# ML estimates

Within ML-DFT-r2SCAN, tetragonal Cu3NiZn12 (space group P4/mmm) is found to have a plasma frequency of 8.35 eV.
tetragonal Y7Ti4Cu7Ni8S29 (space group P-4) was studied in ML-DFT-r2SCAN, where its plasma frequency equals 0.56 eV.
monoclinic Rh6CuZn (space group C2/m) was studied in ML-DFT-r2SCAN, where its plasma frequency equals 3.75 eV.
Within ML-DFT-r2SCAN, tetragonal BaY4In5 (space group P4/mmm) is found to have a plasma frequency of 3.27 eV.